These calculated values have been blurred a little, so none is exact.

We consider Br as an interstitial at the interface of Si on Si0.75Ge0.25(001) (1.66×10¹⁴ per cm²) (remark: the alloy is an ordered stand-in), for which the approximate DFT-r2SCAN impurity segregation energy (interface minus bulk Si0.75Ge0.25) is about -0.01 eV.
When the Ga0.25Al0.75As–GaAs heterointerface, strained to Al0.0625Ga0.9375As (001) is treated with approximate HSE06 + spin-orbit coupling, the VBM of Al0.75Ga0.25As relative to GaAs is -0.5 eV.
Question: For monolayer PtS2 on Au(111), what is the unrelaxed interfacial cleavage energy in approximate r2SCAN+rVV10? Answer: 0.12 J m⁻².
The entry for a complex of indium at a substitutional site and an interstitial nickel atom in diamond cubic Si records the approximate DFT-HSE06 E_b (neutral defects, positive means attraction) as 0.95 eV.
Based on approximate DFT-HSE06, the E_b ((F_{O}–F_{O})[-3] from F_{O}[-2] + F_{O}[-1], positive means attraction) for a complex of fluorine substituting for oxygen and fluorine substituting for oxygen in wurtzite BeO (remark: F_O–F_O(-3) may not be converged) is estimated at about 1.32 eV.
In the case of BiOBr/In2Se3-tet bilayer, the CBM of BiOBr relative to In2Se3-tet from approximate r2SCAN+rVV10 with HSE06 band edges is -0.71 eV.
We consider a complex of nitrogen substituting for oxygen and an interstitial fluorine atom in α-quartz SiO2 (remark: N_O–F_i can rearrange into a lower defect), for which the approximate DFT-HSE06 acceptor ionization energy (0/-1) is about 4.46 eV.
This section concerns WSTe on WSSe (remark: this method failed a lab check: barrier for holes), whose VBM of WSSe relative to WSTe in approximate r2SCAN+rVV10 with HSE06 band edges is -0.68 eV.
